ML-r2SCAN+rVV10 gives amorphous La62Pb38 oxide (remark: a learned potential made the glass) a density of 7.0 g/cm³.
ML-r2SCAN+rVV10 predicts that amorphous Ge16S51Te33 (remark: a learned potential made the glass) has a density of 3.8 g/cm³.
ML-r2SCAN predicts that amorphous Ni65B30Ti5 (remark: a learned potential made the glass) has a density of 7.8 g/cm³.
ML-r2SCAN+rVV10 gives a-Se0.37As0.25Ge0.22Te0.16 (remark: a learned potential made the glass) a density of 4.7 g/cm³.
ML-r2SCAN+rVV10 gives a-In0.67Si0.22Zn0.11O1.56 (remark: a learned potential made the glass) a density of 5.8 g/cm³.
ML-r2SCAN+rVV10 predicts that amorphous aluminum boron silicon oxynitride (Al0.44B0.33Si0.23O0.646N0.646) (remark: a learned potential made the glass) has a density of 2.7 g/cm³.
ML-r2SCAN+rVV10 gives a-Se0.61Ti0.22Sb0.17 (remark: a learned potential made the glass) a density of 4.8 g/cm³.
ML-r2SCAN gives amorphous Co73B19Sc8 (remark: a learned potential made the glass) a density of 7.6 g/cm³.
ML-r2SCAN+rVV10 predicts that amorphous Si91Al9 oxynitride with 85% N (remark: a learned potential made the glass) has a density of 3.0 g/cm³.
ML-r2SCAN+rVV10 gives a-Ta0.54Mg0.46O1.81 (remark: a learned potential made the glass) a density of 6.6 g/cm³.
ML-r2SCAN+rVV10 predicts that a-Hf0.82Zr0.12Al0.06O1.97 (remark: a learned potential made the glass) has a density of 8.8 g/cm³.
ML-r2SCAN+rVV10 gives amorphous silicon yttrium calcium oxynitride (Si0.62Y0.3Ca0.08O0.922N0.565) (remark: a learned potential made the glass) a density of 3.6 g/cm³.
ML-r2SCAN+rVV10 gives a-Al0.44Si0.35Y0.21O1.68 (remark: a learned potential made the glass) a density of 3.3 g/cm³.
ML-r2SCAN+rVV10 gives amorphous Si69B18Al13 oxide (remark: a learned potential made the glass) a density of 2.2 g/cm³.
ML-r2SCAN+rVV10 gives amorphous Si83Mo17 oxide (remark: a learned potential made the glass) a density of 2.7 g/cm³.
ML-r2SCAN+rVV10 gives amorphous Ta oxynitride with 55% N (remark: a learned potential made the glass) a density of 9.1 g/cm³.
ML-r2SCAN+rVV10 predicts that amorphous Zn54Co27Si19 oxide (remark: a learned potential made the glass) has a density of 4.8 g/cm³.
ML-r2SCAN+rVV10 gives a-Sb0.41Se0.28Te0.21Ge0.1 (remark: a learned potential made the glass) a density of 5.5 g/cm³.
ML-r2SCAN+rVV10 gives amorphous hafnium strontium lutetium oxynitride (Hf0.81Sr0.1Lu0.09O1.565N0.193) (remark: a learned potential made the glass) a density of 9.0 g/cm³.
ML-r2SCAN+rVV10 gives a-Te0.67Sb0.25Ge0.08 (remark: a learned potential made the glass) a density of 5.8 g/cm³.
ML-r2SCAN+rVV10 predicts that a-Lu0.51Sr0.25Al0.24O1.38 (remark: a learned potential made the glass) has a density of 6.7 g/cm³.
ML-r2SCAN+rVV10 gives a-Sr0.5W0.4La0.1O1.85 (remark: a learned potential made the glass) a density of 5.6 g/cm³.
ML-r2SCAN+rVV10 gives amorphous zinc titanium oxynitride (Zn0.75Ti0.25O0.341N0.606) (remark: a learned potential made the glass) a density of 5.1 g/cm³.
ML-r2SCAN+rVV10 predicts that a-Si0.49Se0.21S0.21Sb0.09 (remark: a learned potential made the glass) has a density of 3.1 g/cm³.